Machine-learning estimates, not calculations

Compound, Method, Remark, Result
P-6m2 WC(10-10) on P-4m2 AlInAs2(112) [zincblende (110)], ML-estimated r²SCAN+rVV10, this method failed a lab check: work of separation, work of interfacial separation 1.72 J/m2
Pd3Sn(100) with a Cs(100) overlayer, ML-estimated r²SCAN+rVV10, -, work of interfacial separation 1.45 J/m2
Zr2Se(100) with a TmMg(110) overlayer, ML-estimated r²SCAN+rVV10, -, work of interfacial separation 1.96 J/m2
MgTiO3(01-12) with a NiAs(10-10) overlayer, ML-estimated r²SCAN+rVV10, this method failed a lab check: work of separation, work of interfacial separation 0.59 J/m2
Li2S(111) with a NiGe(001) overlayer, ML-estimated r²SCAN+rVV10, this method failed a lab check: work of separation, work of interfacial separation 0.59 J/m2
Pd(111)–α-MoB-type WB(110) interface, ML-estimated r²SCAN+rVV10, "this method has passed no lab check, and failed one on pairs that react", work of separation (WoS) 3.98 J/m2
Pm-3m SrHg(111) on Fd-3m MgAl2O4(111), ML-estimated r²SCAN+rVV10, this method failed a lab check: work of separation, work of interfacial separation 2.59 J/m2
Fm-3m YH2(111) on Fm-3m Th(100), ML-estimated r²SCAN+rVV10, -, work of interfacial separation 1.59 J/m2
Ge2As2Te5(0001) with a Mg2SiO4(101) overlayer, ML-estimated r²SCAN+rVV10, -, work of interfacial separation 0.48 J/m2
GdTaO4(001) with a Ti2O(10-10) overlayer, ML-estimated r²SCAN+rVV10, this method failed a lab check: work of separation, work of interfacial separation 2.7 J/m2
Ba2ZnN2(101) with an YPd3(100) overlayer, ML-estimated r²SCAN+rVV10, this method failed a lab check: work of separation, work of interfacial separation 0.94 J/m2
Fm-3m LaMg3(110) on Fm-3m Cs2TeBr6(100), ML-estimated r²SCAN+rVV10, this method failed a lab check: work of separation, work of interfacial separation 0.6 J/m2
Imm2 Cu2GeTe3(121) on F-43m ScNiBi(110), ML-estimated r²SCAN+rVV10, this method failed a lab check: work of separation, work of interfacial separation 1.54 J/m2
Pnma SrNbO3(010) on Cmc21 Bi2SiO5(110), ML-estimated r²SCAN+rVV10, this method failed a lab check: work of separation, work of interfacial separation 1.93 J/m2
Nb(100) with a Bi(01-12) overlayer, ML-estimated r²SCAN+rVV10, -, work of interfacial separation 2.97 J/m2
Rb2TeCl6(100) with a PdCu3(100) overlayer, ML-estimated r²SCAN+rVV10, this method failed a lab check: work of separation, work of interfacial separation 0.41 J/m2
Mo5Ge3(110) with a VTc(110) overlayer, ML-estimated r²SCAN+rVV10, -, work of interfacial separation 4.86 J/m2
ZnGeAs2(100) with an Au(100) overlayer, ML-estimated r²SCAN+rVV10, this method failed a lab check: work of separation, work of interfacial separation 1.47 J/m2
Pm-3m SrZrO3(110) on R-3m Ba3Nb2O8(01-12), ML-estimated r²SCAN+rVV10, -, work of interfacial separation 1.24 J/m2
Sr2SnS4(100) with a Th(110) overlayer, ML-estimated r²SCAN+rVV10, this method failed a lab check: work of separation, work of interfacial separation 2.07 J/m2
CuGaSe2(101) with a TiSe(10-10) overlayer, ML-estimated r²SCAN+rVV10, this method failed a lab check: work of separation, work of interfacial separation 0.62 J/m2
Pm-3m BaMoO3(100) on Pnma FeB(110), ML-estimated r²SCAN+rVV10, -, work of interfacial separation 2.78 J/m2
InS(010) with an Au(110) overlayer, ML-estimated r²SCAN+rVV10, this method failed a lab check: work of separation, work of interfacial separation 1.3 J/m2
AlGaAs2(001) [zincblende (100)] with a SrF2(110) overlayer, ML-estimated r²SCAN+rVV10, -, work of interfacial separation 0.4 J/m2